Estimated by a model fitted to DFT

With ML-estimated hybrid DFT (HSE06), we obtain for the V_Mg–Cr_i pair in MgO a binding energy E_b (positive if bound) for E_F = E_v + E_g/2 of 3.12 eV.
Calculations on migration of the Si interstitial in rhombohedral LiTaO3 (neutral charge state) with surrogate hybrid DFT (HSE06) yield a migration barrier of 1.01 eV.
Calculations on a vacancy of O next to interstitial Ga in beta-Ga2O3 [C2/m] with ML-predicted hybrid DFT (HSE06) (remark: shallow levels aren't counted) yield a (5+/3+) CTL above the VBM of 1.47 eV.
Calculations on Cu on Hf's site next to Si on Hf's site in HfZrO4 [Pc] (an ordered alloy) with ML-hybrid DFT (HSE06) (remark: shallow levels aren't counted) yield a (+/0) CTL above the VBM of 0.72 eV.
With ML-hybrid DFT (HSE06), we obtain for Mg on Ga's site next to Ti on In's site in InGaZnO4 [P2/m] (an ordered alloy) a binding energy E_b (positive if bound) for Mg_Ga (q = 0) + Ti_In (q = +1) → (Mg_Ga–Ti_In) (q = +1) of 0.13 eV.
Calculations on the N_O–Ti_In pair in bixbyite In2O3 with estimated hybrid DFT (HSE06) yield a binding energy E_b (positive if bound) for N_O (q = +3) + Ti_In (q = +1) → (N_O–Ti_In) (q = +4) of -0.53 eV.
With estimated hybrid DFT (HSE06), we obtain for Re on La's site next to interstitial Cr in hexagonal La2O3 [P-3m1] a binding energy E_b (positive if bound) for Re_La (q = +2) + Cr_i (q = +3) → (Re_La–Cr_i) (q = +5) of -0.06 eV.
With ML-estimated hybrid DFT (HSE06), we obtain for the Ga_Ge–O_i pair in Ge a binding energy E_b (positive if bound) for Ga_Ge (q = -1) + O_i (q = 0) → (Ga_Ge–O_i) (q = -1) of 0.12 eV.